Crystal; Symmetry; Functional; ΔEf [eV per atom]
monoclinic LaZrTaN₃; #11; ML-r2SCAN meta-GGA; -1.58